orthorhombic lanthanum copper oxytelluride (LaCuOTe) (Cmme) (at T = 300 K) was studied in ML-r2SCAN, where its lattice thermal conductivity κ$_{l}$ in the absence of isotopic disorder equals 2.00 W m-1 K-1.

an In$_{0.5625}$Ga$_{0.4375}$P$_{0.9375}$Sb$_{0.0625}$/In$_{0.6875}$Ga$_{0.3125}$P heterostructure, coherently strained to (110)-oriented GaAs was studied in ML-HSE06 with spin–orbit coupling (remark: this method failed a lab check), where its CBO (In$_{0.6875}$Ga$_{0.3125}$P relative to In$_{0.5625}$Ga$_{0.4375}$P$_{0.9375}$Sb$_{0.0625}$) equals -0.05 eV.

Co(0001) bonded to SrVO$_{3}$(110) was studied in ML-r2SCAN+rVV10 (remark: this method failed a lab check), where its W$_{sep}$ equals 1.48 J/m².

monoclinic InPd$_{2}$Ti$_{8}$ (P2/m) was studied in ML-r2SCAN+rVV10, where its estimated energy band gap equals 0.00 eV.

Ba3HN (P63/mmc) was studied in ML-r2SCAN+rVV10 (remark: without LO-TO splitting), where its ω$_{max}$(Γ) equals 666 cm-1.

Within ML-r2SCAN+rVV10 with HSE06 band edges, Tl(0001) bonded to MgO(001) is found to have an electron Schottky barrier of 3.42 eV.

Zn0.6875Cd0.3125Se/In0.6875Al0.1875Ga0.125P on Ge(110) was studied in ML-HSE06 with spin–orbit coupling (remark: this method failed a lab check), where its VBO (Zn$_{0.6875}$Cd$_{0.3125}$Se relative to In$_{0.6875}$Al$_{0.1875}$Ga$_{0.125}$P) equals -0.29 eV.

amorphous B45Hf39Zn16 oxide was studied in ML-r2SCAN+rVV10 (remark: a learned potential made the glass), where its tensile modulus equals 97 GPa.